- platinum (111) in contact with Sc-terminated scandium diboride (0001) (aluminium diboride structure): ML-r2SCAN+rVV10 (remark: this method failed a lab check) equilibrium contact angle 0 degrees
- aluminum (111) in contact with palladium monosilicide (011) (MnP structure): ML-r2SCAN+rVV10 (remark: this method failed a lab check) equilibrium contact angle 14 degrees
- gold (111) in contact with zirconium disilicide (001) (C49 structure): ML-r2SCAN+rVV10 (remark: this method failed a lab check) equilibrium contact angle 6 degrees
- titanium aluminide (101) in contact with boron oxide (01−11) (trigonal boria structure): ML-r2SCAN+rVV10 (remark: this method failed a lab check) equilibrium contact angle 133 degrees